KRb2NaGe2S3O3 [C2/m]
functional: ML-r2SCAN and r2SCAN+rVV10
high-frequency dielectric constant ε_∞: 3.07

PbB2O3F2 [P31m]
functional: ML-r2SCAN+U and HSE06
high-frequency dielectric constant ε_∞: 3.19

Cd6CoTe6S2 [P213]
functional: ML-r2SCAN meta-GGA
r2SCAN-calculated ε_inf: 8.9

CaCd2P2 [P-3m1]
functional: ML-HSE06 hybrid DFT
high-frequency dielectric constant ε_∞: 9.5

BaLa2O4 [Pnma]
functional: ML-HSE06 hybrid DFT
high-frequency dielectric constant ε_∞: 3.96

Ba2Pt(OH)8 [Pbca]
functional: ML-HSE06 hybrid DFT
high-frequency dielectric constant ε_∞: 3.00

Cu2SbVO7 [Cm]
functional: ML-HSE06 hybrid DFT
high-frequency dielectric constant ε_∞: 4.00

RaLa2ZnO5 [I4/mcm]
functional: ML-r2SCAN meta-GGA
high-frequency dielectric constant ε_∞: 4.47